Estimates, from a fitted model

# ML-estimated Young's modulus [gigapascals]; ML-estimated highest Γ-point phonon frequency [cm-1]
LaMg1.9Sn0.1: 52 236
PbPd: 72 165
TiS0.738Se0.082: 167 388
K3Ta11H9O3: 163 1656
Co3In: 129 248
EuFe1.96Ni0.04As2 (I4/mmm): 84 265
Fe3.58Ge0.42N0.95: 192 627
WGdNbC3: 361 721
GdB5.7Te0.009Au0.02: 223 1292
Al0.97Ga0.03N (P63mc, No. 186): 315 772
CrO4BN4: 38.8 2167
Ca4B3AuO10: 97 1365
Sr0.98Eu0.02Li2S2: 79 369
Zr0.49Ni2Sn2.51: 143 252
Mn3.125Co0.1662Ni0.0087Ge: 161 295
Fe3.25Ge0.75N0.95: 181 603